ML-HSE06 predicts that WSrBa2N4 in #31 has an estimated band gap of 2.7 eV.